Surrogate-model predictions

Crystal  Theory  Remark  Work of separation W_sep [J/m2]
rhombohedral MoB2-type MoB₂ (101̄4)/Re (0001) interface  surrogate r2SCAN+rVV10  this method has passed no lab check, and failed one on pairs that react  4.42
cubic ScPd₃ (100) with an orthorhombic YGe₃ (010) overlayer  surrogate r2SCAN+rVV10  -  3.95
C49 ZrSi₂ (021) with a cubic TbHg (100) overlayer  surrogate r2SCAN+rVV10  -  2.83
P21/m HfTe3(001) on R-3 BaSnF6(01-12)  surrogate r2SCAN+rVV10  this method failed a lab check: work of separation  0.23
cubic Yb (100) with a tetragonal TiSb₂ (101) overlayer  surrogate r2SCAN+rVV10  -  1.79
scheelite-type BaWO₄ (001)/Os (0001) interface  surrogate r2SCAN+rVV10  this method failed a lab check: a work of adhesion's change between two substrates  0.87
orthorhombic CsCuO (010) with an orthorhombic Mo₂C (101) overlayer  surrogate r2SCAN+rVV10  this method failed a lab check: work of separation  1.28
cubic TaC (100) with a cubic ThN (111) overlayer  surrogate r2SCAN+rVV10  -  2.81
orthorhombic GeSe (001) with a tetragonal TiGa₃ (001) overlayer  surrogate r2SCAN+rVV10  this method failed a lab check: work of separation  1.31
orthorhombic TlF (100) with a hexagonal Hf₂S (0001) overlayer  surrogate r2SCAN+rVV10  this method failed a lab check: work of separation  0.88
orthorhombic Cr₃C₂ (001) with a body-centered cubic Li (100) overlayer  surrogate r2SCAN+rVV10  -  1.99
tetragonal GeO₂ (100) with a body-centered cubic V (110) overlayer  surrogate r2SCAN+rVV10  this method failed a lab check: work of separation  4.77